compound	space group	method	conduction spin splitting [meV]
cubic K2CdFe(CN)6	Fm-3m	ML-r2SCAN+SOC	0.0
orthorhombic AsHS2	Pna21	ML-r2SCAN+SOC	16.4